Neural-network predictions for known or invented materials (not first-principles results)

[ML-r2SCAN meta-GGA] ScMo3Al9 (space group C2/m): magnetization = 0.035 T
[ML-HSE06+D3] Mn4As2S (space group I-4m2): magnetic moment per atom = 0.001 μ_B/atom
[ML-r2SCAN meta-GGA] Y2PtNi (space group P2_1/m): interband ε2 at 2 eV = 18.3
[ML-r2SCAN meta-GGA] Bi2CaO4 (space group Cmcm): energy separation ΔE to the next valence band = 0.248 eV
[ML-r2SCAN meta-GGA] Ra3GeO5 (space group I4/mcm), at 300 kelvin: κ_lat (grain size 100 nm) = 0.97 W/(m K)
[ML-r2SCAN meta-GGA] Sc5MnCu4 (space group P4/mmm): interband ε2 at 5 eV = 8.02
[ML-r2SCAN meta-GGA] La2NbO5 (space group I4/m): modulus of elasticity in tension = 141 GPa
[ML-r2SCAN and HSE06] calcium selenate (space group Cmcm): lattice contribution to the static dielectric constant = 3.88
[ML-r2SCAN shifted to the HSE06 gap] Ba3MgTiSeO9 (space group P6_3mc): optical constant n at 589 nm = 2.02
[ML-r2SCAN+U] Zn2CrAs3O11 (space group P-1): energy offset of the next same-spin conduction band = 0.35 eV
[ML-r2SCAN meta-GGA] Sc2GeAl3 (space group P6_3/mmc): maximum plasma frequency = 3.73 eV
[ML-r2SCAN meta-GGA] PdRu5Ga4 (space group P4/mmm): interband ε2 at 1.25 eV = 19.6
[ML-r2SCAN shifted to the HSE06 gap + spin-orbit coupling] K3Mg3BeIn3Te10 (space group P-43m): α at 589 nm (direct transitions only) = 1.3 per μm
[ML-r2SCAN meta-GGA] Mg5SeS4 (space group I4/mmm): hole-polaron mass m_pol = 1.90 m0
[ML-r2SCAN+U] La2ZnO4 (space group P4_2/ncm): F_vib(100 K) = 45.9 meV per atom
[ML-r2SCAN meta-GGA] Ti2In (space group I4/mmm): F_vib(200 K) = 10.6 meV per atom
[ML-r2SCAN meta-GGA] Sr2Mo3O8 (space group C2/m): electron density-of-states effective mass = 9.5 m0
[ML-r2SCAN shifted to the HSE06 gap] CsAu(SeO4)2 (space group P2_1/c): refractive index extrapolated to infinite wavelength = 1.80
[ML-r2SCAN meta-GGA] BiTa29N50 (space group Amm2): lattice contribution to the static dielectric constant = 41.5
[ML-r2SCAN meta-GGA] Cu2BeGeTe4 (space group Pmn21), (010) surface: directionally averaged tensile surface stress = 0.08 N/m
[ML-r2SCAN meta-GGA] CuIrO3 (space group P2/m): calculated density = 9.2 g/cm3
[ML-r2SCAN shifted to the HSE06 gap] barium zirconium trisulfide (space group R-3): Δn (long-wavelength limit) = 0.068
[ML-r2SCAN+rVV10] K6TcP4 (space group P6_3mc): cell volume per atom = 30.4 Å³ per atom
[ML-r2SCAN meta-GGA] Rh4TmAg5 (space group P4/mmm): interband ε2 at 1.5 eV = 23.3